Machine-learning estimates, not calculations

## Au(111) [Fm3̄m] on NdN(100) [Fm3̄m]
estimated r2SCAN+rVV10 results
remark: this method failed a lab check: work of separation
work of separation: 1.7 J/m²

## P-3m1 SiTe2(0001) on Pmn21 Cu3PSe4(010)
estimated r2SCAN+rVV10 results
remark: this method failed a lab check: work of separation
work of separation: 0.3 J/m²

## Fm-3m YP(100) on P-3m1 SrMg2N2(10-11)
estimated r2SCAN+rVV10 results
remark: this method failed a lab check: work of separation
work of separation: 0.7 J/m²

## HfSi(110) [Pnma] on GdTaO₄(001) [P2/c]
estimated r2SCAN+rVV10 results
remark: this method failed a lab check: work of separation
work of separation: 1.2 J/m²

## PbTi₃O₇(100) [P2₁/m] on RbCaF₃(110) [Pm3̄m]
estimated r2SCAN+rVV10 results
work of separation: 0.5 J/m²

## TmAu(110) [Pm3̄m] on TiTc(110) [Pm3̄m]
estimated r2SCAN+rVV10 results
work of separation: 3.2 J/m²

## LuPd(100) [Pm3̄m] on ZnF₂(101) [P4₂/mnm]
estimated r2SCAN+rVV10 results
remark: this method failed a lab check: work of separation
work of separation: 2.8 J/m²

## Fm-3m HoTe(100) on Fdd2 Sr3P4(010)
estimated r2SCAN+rVV10 results
remark: this method failed a lab check: work of separation
work of separation: 0.8 J/m²

## Ti₅Si₃(101̄0) [P6₃/mcm] on LaZn(100) [Pm3̄m]
estimated r2SCAN+rVV10 results
work of separation: 3.1 J/m²

## Zr₂Ni(101) [I4/mcm] on Tc(101̄1) [P6₃/mmc]
estimated r2SCAN+rVV10 results
work of separation: 5 J/m²

## Pbcn FeAl3Si2(100) on Pa-3 RuTe2(100)
estimated r2SCAN+rVV10 results
remark: this method failed a lab check: work of separation
work of separation: 1.4 J/m²

## Sc₂C(0001) [P3̄m1] on SrMoO₄(001) [I4₁/a]
estimated r2SCAN+rVV10 results
remark: this method failed a lab check: work of separation
work of separation: 2.2 J/m²

## K(100) [Im3̄m] on BaNb₇O₉(001) [P4/mmm]
estimated r2SCAN+rVV10 results
work of separation: 1 J/m²

## Ta(110) [Im3̄m] on AlF₃(101̄1) [R3̄c]
estimated r2SCAN+rVV10 results
remark: this method failed a lab check: work of separation
work of separation: 1.2 J/m²

## Pd₁₆S₇(110) [I4̄3m] on LuIr₂(110) [Fd3̄m]
estimated r2SCAN+rVV10 results
work of separation: 3.6 J/m²

## BaNbO₃(100) [Pm3̄m] on TaB(010) [Cmcm]
estimated r2SCAN+rVV10 results
work of separation: 3.1 J/m²

## Mn₂Au(001) [I4/mmm] on Lu₂Ti₂O₇(100) [Fd3̄m]
estimated r2SCAN+rVV10 results
remark: this method failed a lab check: work of separation
work of separation: 1.4 J/m²

## Ag₃Sn(001) [Pmmn] on LaCu₂(101̄0) [P6/mmm]
estimated r2SCAN+rVV10 results
work of separation: 2.2 J/m²

## LiPd(101̄0) [P6̄m2] on K₂SiF₆(110) [Fm3̄m]
estimated r2SCAN+rVV10 results
remark: this method failed a lab check: work of separation
work of separation: 0.5 J/m²

## ScAl₃(111) [Pm3̄m] on YPd₃(111) [Pm3̄m]
estimated r2SCAN+rVV10 results
work of separation: 3.4 J/m²

## Zr(101̄0) [P6₃/mmc] on Ti(101̄1) [P6₃/mmc]
estimated r2SCAN+rVV10 results
work of separation: 3.8 J/m²

## R-3m TlErS2(0001) on P-3m1 CaZn2P2(0001)
estimated r2SCAN+rVV10 results
work of separation: 0.3 J/m²

## ZnSnAs₂(110) [I4̄2d] on InSe(0001) [P6₃/mmc]
estimated r2SCAN+rVV10 results
work of separation: 0.2 J/m²

## TiRu(100) [Pm3̄m] on ZrO₂(111) [Fm3̄m]
estimated r2SCAN+rVV10 results
remark: this method failed a lab check: work of separation
work of separation: 2.7 J/m²